## PdBi2 on InAlAs2(110)
ML-r2SCAN results
interface energy: 0.67 J m-2

## Zr on top of GaAs(001)
ML-r2SCAN results
interface energy: -1.73 J m-2

## In on top of Ga2AsP(110)
ML-r2SCAN results
interface energy: 0.41 J m-2

## WRh3 on top of c-BN(001)
ML-r2SCAN results
interface energy: 4.52 J m-2

## Zr3Au on top of BeTe(001)
ML-r2SCAN results
interface energy: 0.22 J m-2

## Hf3Ge2 on top of 3C-SiC(001)
ML-r2SCAN results
interface energy: 1.83 J m-2

## Rh on top of ZnTe(001)
ML-r2SCAN results
interface energy: 0.86 J m-2

## YZn12 on diamond(111)
ML-r2SCAN results
interface energy: 3.31 J m-2